Calculated results with some random noise added

[approximate HSE06] hexagonal La2O3, O_i-F_O (remark: F_O–O_i(-1) has rearranged away from the named sites; the host may rearrange around F_O–O_i(-3)): ε(-1/-3) − Ev = 5.52 eV
[approximate HSE06] monoclinic ZrO2 [P21/c], Ga on Zr's site next to Hf on Zr's site (remark: the host may rearrange around Ga_Zr–Hf_Zr(+1); the host may rearrange around Ga_Zr–Hf_Zr(+2)): ε(+2/+1) − Ev = 0.79 eV
[approximate HSE06] monoclinic HfO2, F_i-C_O (remark: C_O–F_i(+3) can rearrange into a lower defect; C_O–F_i(+1) can rearrange into a lower defect; C_O–F_i can rearrange into a lower defect): ε(+3/+1) − Ev = 3.23 eV
[approximate HSE06] 3C-SiC [F-43m], C on Si's site next to a vacancy of Si (remark: C_Si–v_Si can rearrange into a lower defect): ε(0/-1) − Ev = 2.29 eV
[approximate HSE06] C [Fd-3m], Sn_C-Sn_C (remark: Sn_C–Sn_C(+1) may not be converged; Sn_C–Sn_C(0) may not be converged): ε(+1/0) − Ev = 1.83 eV
[approximate HSE06] InGaZnO4 [P2/m], Mg on Zn's site next to Zn on Ga's site, an ordered alloy: ε(0/-1) − Ev = 0.79 eV
[approximate HSE06] α-quartz GeO2 [P3_121], H_i-V_Ge (remark: v_Ge–H_i(+1) can rearrange into a lower defect; v_Ge–H_i can rearrange into a lower defect): ε(+1/0) − Ev = 1.74 eV
[approximate HSE06] Si, F_i-Pt_Si: ε(+1/0) − Ev = 0.57 eV
[approximate HSE06] alpha-quartz SiO2 [P3221], Ga on Si's site: ε(+1/0) − Ev = 0.37 eV
[approximate HSE06] 2H-MoS2, V_S-V_Mo (remark: v_Mo–v_S(-3) may not be converged): ε(-2/-3) − Ev = 1.13 eV
[approximate HSE06] wurtzite GaN [P63mc], Mg on Ga's site next to Mg on Ga's site: ε(-1/-2) − Ev = 0.62 eV
[approximate HSE06] wurtzite AlN [P63mc], S on N's site next to Ti on Al's site: ε(+2/+1) − Ev = 2.74 eV
[approximate HSE06] cubic Sc2O3, V_O-F_O: ε(+2/+1) − Ev = 4.45 eV
[approximate HSE06] MgO [Fm-3m], N on O's site next to a vacancy of Mg (remark: N_O–v_Mg can rearrange into a lower defect): ε(+1/-1) − Ev = 2.23 eV
[approximate HSE06] Ge, N_Ge-Ga_Ge: ε(0/-1) − Ev = 0.58 eV
[approximate HSE06] HfZrO4 [Pc], Y on Zr's site, an ordered alloy (remark: the host may rearrange around Y_Zr(+1)): ε(+1/0) − Ev = 0.41 eV
[approximate HSE06] GaAs, Te_As-Si_Ga: ε(+2/0) − Ev = 1.13 eV